Surrogate-model predictions

According to ML-r²SCAN+rVV10, P-3m1 Ta2C(01-11) on P-3m1 BaMg2Bi2(10-11) (remark: this method failed a lab check: work of separation) has an interfacial work of separation of 1.28 J/m².

At the ML-r²SCAN+rVV10 level, a Mo2GaC(0001) (P63/mmc)/LaAlO3(11-20) (R-3c) stack (remark: this method failed a lab check: work of separation) shows an interfacial work of separation of 2.06 J/m².

According to ML-r²SCAN+rVV10, a TaSi2(0001) (P6422)/RuAl(110) (Pm-3m) stack has an interfacial work of separation of 4.86 J/m².

At the ML-r²SCAN+rVV10 level, a GdScO3(110) (Pnma)/WS2(0001) (P63/mmc) stack shows an interfacial work of separation of 0.36 J/m².

At the ML-r²SCAN+rVV10 level, a Cu3Au(100) (Pm-3m)/CoGe(100) (C2/m) stack shows an interfacial work of separation of 2.91 J/m².

According to ML-r²SCAN+rVV10, a Pm(0001) (P63/mmc)/SnTe(100) (Fm-3m) stack (remark: this method failed a lab check: work of separation) has an interfacial work of separation of 2.13 J/m².

According to ML-r²SCAN+rVV10, a CrB(111) (Cmcm)/SrZn2As2(10-11) (P-3m1) stack (remark: this method failed a lab check: work of separation) has an interfacial work of separation of 1.58 J/m².

At the ML-r²SCAN+rVV10 level, a Sn(101) (I41/amd)/Ta4AlC3(0001) (P63/mmc) stack shows an interfacial work of separation of 3.07 J/m².